A fitted model's guesses (not simulated directly).

Al$_{2}$GeS in I$\bar{4}$2d, temperature: 300 / ML-r²SCAN / mean lattice thermal conductivity with one isotope of each element at 300 K by the Boltzmann equation in r2SCAN: 19.3 W/(m K)
Mn$_{3}$U$_{4}$Rb$_{3}$As$_{6}$O$_{24}$ in P2$_{1}$/m, at a temperature of 300 K / ML-r²SCAN+U / isotopically pure lattice thermal conductivity: 1.01 W/(m K)
Sr$_{5}$Zr$_{3}$O$_{11}$ (strontium zirconium oxide) in P$\bar{1}$, at a temperature of 300 K / ML-r²SCAN / isotopically pure lattice thermal conductivity: 2.83 W/(m K)
CuMnTi$_{2}$LuBa$_{3}$O$_{11}$ in C2/m, at a temperature of 300 K / ML-r²SCAN+U / isotopically pure lattice thermal conductivity: 2.98 W/(m K)
AlNb$_{3}$O$_{6}$ (aluminum niobium oxide) in P1, at a temperature of 300 K / ML-r²SCAN / isotopically pure lattice thermal conductivity: 19.1 W/(m K)
SrGeS$_{2}$ in P2$_{1}$/c, at a temperature of 300 K / ML-r²SCAN+rVV10 / isotopically pure lattice thermal conductivity: 2.29 W/(m K)
GaVO$_{4}$ (gallium vanadium oxide) in C2/m / ML-r²SCAN / mean lattice thermal conductivity with one isotope of each element at 300 K by the Boltzmann equation in r2SCAN: 5.1 W/(m K)
Al$_{10}$Ti$_{2}$O$_{19}$ (aluminum titanium oxide) in Pm / ML-r²SCAN / mean lattice thermal conductivity with one isotope of each element at 300 K by the Boltzmann equation in r2SCAN: 13.0 W/(m K)
LiZnAlS$_{3}$ (lithium zinc aluminum sulfide) in Cc / ML-r²SCAN+rVV10 / mean lattice thermal conductivity with one isotope of each element at 300 K by the Boltzmann equation in r2SCAN: 11.6 W/(m K)
Ni$_{3}$Mo$_{2}$O$_{11}$Ir in P1, at a temperature of 300 K / ML-r²SCAN+U / isotopically pure lattice thermal conductivity: 4.0 W/(m K)
MgLu$_{2}$SI$_{2}$Cl$_{4}$ in Fdd2, at a temperature of 300 K / ML-r²SCAN / isotopically pure lattice thermal conductivity: 0.78 W/(m K)
K$_{2}$MgCdAs$_{2}$ (potassium magnesium cadmium arsenide) in C2/c, at a temperature of 300 K / ML-r²SCAN+rVV10 / isotopically pure lattice thermal conductivity: 1.56 W/(m K)
C$_{25}$H$_{28}$O$_{4}$ in P1, temperature: 300 / ML-r²SCAN / mean lattice thermal conductivity with one isotope of each element at 300 K by the Boltzmann equation in r2SCAN: 1.25 W/(m K)
Ga$_{2}$Ba$_{4}$Te$_{2}$S$_{5}$ in P4/mbm, at a temperature of 300 K / ML-r²SCAN+rVV10 / isotopically pure lattice thermal conductivity: 1.83 W/(m K)
GdZn$_{2}$PS$_{2}$ in Cm, temperature: 300 / ML-r²SCAN+rVV10 / mean lattice thermal conductivity with one isotope of each element at 300 K by the Boltzmann equation in r2SCAN: 6.0 W/(m K)
FeOF in P4/nmm / ML-r²SCAN / mean lattice thermal conductivity with one isotope of each element at 300 K by the Boltzmann equation in r2SCAN: 8.5 W/(m K)